Estimates, from a fitted model

compound | ML-estimated elastic stiffness constant C44 [GPa]
MgIBr | 5.5
NaSrF₃ | 25.7
HgC₃Br₂Cl₃ | 3.54
Ba0.02Ca0.98O | 78
TmMg₂ | 23.7
Gd3W5 | 52
CaSc₂ | 23.9
LuNi2CS2 | 46.4
Hf₀.₈₆Y₀.₁₄O₁.₉₀₉ (Fm-3m) | 62
V₀.₈Te₀.₂O₁.₀₁ | 61
Ge₀.₉₇C₀.₀₃ | 63
Fe₀.₉Ni₀.₁ | 110
W₃Sb₇ | 68
Hf₀.₈₃Al₀.₁₇ (Im-3m) | 63
F3Si | 4.65
In₀.₉₂Zn₀.₀₈AsS₄ | 19.8